Estimated by a model fitted to DFT

## wurtzite BeO, lutetium atom occupying a beryllium site paired with a fluorine atom at an interstitial site
estimated HSE06 results
remark: shallow levels aren't counted
transition level below conduction band (-2/-3): 0.27 eV

## Hf0.5Zr0.5O2 in hafnia's polar orthorhombic form, with Hf and Zr in alternate (001) planes, Ge on Zr's site next to interstitial Zr
ML-predicted HSE06 results
remark: shallow levels aren't counted
distance of the +4/+2 level below the conduction band: 2.47 eV

## monoclinic HfO2 (P21/c), Ag on Hf's site next to a vacancy of Hf
estimated HSE06 results
remark: shallow levels aren't counted
-6/-7 level below the conduction band minimum: 2.81 eV

## α-quartz SiO2 (P3221), Ba substituting for Si and one Hf atom in place of a host Si atom side by side
ML-HSE06 results
remark: shallow levels aren't counted
transition level below conduction band (+2/+1): 7.27 eV

## bixbyite Y2O3, nearest-neighbor pair of a sodium interstitial and a Zr_Y substitution
ML-HSE06 results
remark: shallow levels aren't counted
+2/+1 thermodynamic level below the CBM: 0.84 eV

## rhombohedral perovskite LaAlO3, C_O-V_La pair
ML-HSE06 results
remark: shallow levels aren't counted
+1/-1 level below the conduction band minimum: 2.09 eV

## h-BN, first-neighbour pair formed by the V_B defect and a single Sc atom replacing B
ML-HSE06 results
remark: shallow levels aren't counted
energy of the 0/-1 transition below the conduction band bottom: 3.2 eV

## monoclinic ZrO2, F_O substitution next to interstitial Cu
ML-estimated HSE06 results
remark: shallow levels aren't counted
energy of the +2/0 transition below the conduction band bottom: 0.9 eV

## wurtzite AlN, nearest-neighbor pair of Te replacing a N atom and Nb replacing an Al atom
ML-HSE06 results
remark: shallow levels aren't counted
charge transition level (0/-1) below the conduction band minimum: 0.81 eV

## quartz-type GeO2, Be_Ge-Ga_O pair
ML-estimated HSE06 results
remark: shallow levels aren't counted
E_C − ε(-1/-2): 0.15 eV

## beta-Si3N4, Mg at a Si site beside Ag in place of one Si atom
estimated HSE06 results
remark: shallow levels aren't counted
E_C − ε(-3/-4): 2.75 eV

## zinc-blende ZnSe, substitutional Mn on the Zn site directly beside a single K interstitial
surrogate HSE06 results
remark: shallow levels aren't counted
transition level below conduction band (+1/0): 0.96 eV

## θ-Al2O3, S at a site normally held by O paired with C occupying one O site at nearest-neighbour distance
estimated HSE06 results
remark: shallow levels aren't counted
CBM-referenced depth of ε(+5/+4): 6.51 eV

## GaAs, Ge-on-Ga substitution paired with vanadium in an interstitial position
ML-predicted HSE results
remark: shallow levels aren't counted
charge-state transition level (+3/+2) under the CBM: 1.3 eV

## anatase TiO2, Y on Ti's site next to Zr on Ti's site
ML-estimated HSE06 results
remark: shallow levels aren't counted
energy of the +1/0 transition below the conduction band bottom: 2.76 eV

## sinoite (Si2N2O), nearest-neighbor pair of substitutional I on the N sublattice and C on the O site
ML-predicted HSE06 results
remark: shallow levels aren't counted
E_C − ε(0/-2): 1.83 eV

## 4H-SiC (P63mc), substitutional P on the Si site directly beside a single Cl interstitial
ML-predicted HSE06 results
remark: shallow levels aren't counted
CBM-referenced depth of ε(+2/0): 1.24 eV

## zinc-blende GaSb, O on the Sb sublattice directly beside a single Zr atom replacing Ga
ML-estimated HSE06 results
remark: shallow levels aren't counted
transition level below conduction band (+2/0): 0.71 eV

## 2H-WSe2 (P63/mmc), Lu in place of one W atom next to a Sr_W substitution
ML-predicted HSE06 results
remark: shallow levels aren't counted
transition level below conduction band (-1/-2): 0.49 eV

## Ge-I, Te on Ge's site next to interstitial Mn
ML-HSE06 results
remark: shallow levels aren't counted
E_C − ε(+3/+2): 0.65 eV